These calculated values have been blurred a little, so none is exact.

Next is Bi in place of As or P at the interface of In0.5Al0.5As on InP(001) (1.43×10¹⁴ per cm²), where approximate r2SCAN puts the change in the band offsets of In0.5Al0.5As relative to InP at -0.01 eV.
Approximate r2SCAN predicts the segregation energy from bulk In0.5Ga0.5As for a substitutional Se impurity (As or P site) at the In0.5Ga0.5As/InP(001) interface (0.72×10¹⁴ cm⁻²) to be about 0.01 eV.
The table lists the approximate r2SCAN metastable (0/+1) defect level above the top of the valence band for the vacancy–H complex (V_P–H_i) in zinc-blende GaP (#216) (remark: v_P–H_i can rearrange into a lower defect) as about 0.63 eV.
What does approximate HSE06 give for the migration barrier for 3D percolation of diffusion of interstitial In in zinc-blende ZnTe (singly positive) (remark: The lowest form's or the saddle's largest moves, in the smaller cell and then in HSE06, add up to over 0.8 Å, so HSE06's value is less sure)? about 0.9 eV.
